# Approximate values from a learned model for real and hypothetical materials

ML-r2SCAN predicts that a neutral Cu vacancy in Li2CuVS4 (space group No. 121) has a change of the net moment by a vacancy of 0.003 μB.

ML-r2SCAN gives a neutral Te vacancy in LiZn2BTe4 (space group No. 31) a change of the net moment by a vacancy of -0.003 μB.